ML-r2SCAN gives BaY5Al4 (space group P4/mmm) a ρ_0 × λ of 31.4 ×10⁻¹⁶ Ω m².
ML-r2SCAN gives La2Pt4AgCa3 (space group P-4m2) a ρ_0 × λ of 24.3 ×10⁻¹⁶ Ω m².